## Na2LiGaCl6 in No. 146
ML-r2SCAN+rVV10 results
electron density of states mass: 1.01 m_e